Machine-learning estimates, not calculations

When a film of cubic FeNi₃(110) on rutile-type IrO₂(100) is calculated with ML-r²SCAN+rVV10, the ideal work of separation is 3.4 J m⁻².
We ran ML-r²SCAN+rVV10 on a film of cubic TiRu(110) on tetragonal CuAl₂(211) and found that its ideal work of separation is 3.9 J m⁻².
When a film of tetragonal CoPt(101) on proustite Ag₃AsS₃(112̄0) is calculated with ML-r²SCAN+rVV10 (remark: this method failed a lab check: work of separation), the ideal work of separation is 1.7 J m⁻².
When a film of hexagonal Nb₂GaC(0001) on cubic GaN(111)A is calculated with ML-r²SCAN+rVV10 (remark: this method failed a lab check: work of separation), the ideal work of separation is 5.1 J m⁻².
When a film of rutile-type RuO₂(110) on hexagonal Zr(101̄0) is calculated with ML-r²SCAN+rVV10, the ideal work of separation is 6.2 J m⁻².
When a film of monoclinic Ti₈Se₃(001) on cubic ThO₂(110) is calculated with ML-r²SCAN+rVV10 (remark: this method failed a lab check: work of separation), the ideal work of separation is 1.3 J m⁻².
We ran ML-r²SCAN+rVV10 on a film of tetragonal Nb₅Ge₃(110) on cubic FeNi₃(100) and found that its ideal work of separation is 4.8 J m⁻².
We ran ML-r²SCAN+rVV10 on a film of β-BaO₂H₂(001) on tetragonal AgAlS₂(101) and found that its ideal work of separation is 0.8 J m⁻².
We ran ML-r²SCAN+rVV10 on Fd-3m HfW2(100) on P63/mmc WB2(0001) and found that its ideal work of separation is 5.5 J m⁻².
When a film of hexagonal Sm(0001) on H-phase Ti₂AlN(0001) is calculated with ML-r²SCAN+rVV10, the ideal work of separation is 3.2 J m⁻².
We ran ML-r²SCAN+rVV10 on P-3m1 Ge2Sb2Te5(0001) on F-43m AlSb(111)B and found that its ideal work of separation is 0.5 J m⁻².
We ran ML-r²SCAN+rVV10 on Cmcm V2B3(010) on P63/mmc Zr2InN(0001) and found that its ideal work of separation is 4.6 J m⁻².
We ran ML-r²SCAN+rVV10 on W(110) on BaO-ended BaSnO3(001) (cubic perovskite structure) (remark: this method failed a lab check: a work of adhesion's change between two substrates) and found that its ideal work of separation is 1.2 J m⁻².
When P-3m1 BaMg2P2(0001) on I4/m Ba2CaWO6(101) is calculated with ML-r²SCAN+rVV10, the ideal work of separation is 1.4 J m⁻².
We ran ML-r²SCAN+rVV10 on a film of orthorhombic Pd₃Te₂(010) on hexagonal TaS₂(0001) and found that its ideal work of separation is 0.9 J m⁻².
We ran ML-r²SCAN+rVV10 on KCl(001) covered by Ti(0001) (remark: this method failed a lab check: a work of adhesion's change between two substrates) and found that its ideal work of separation is 0.5 J m⁻².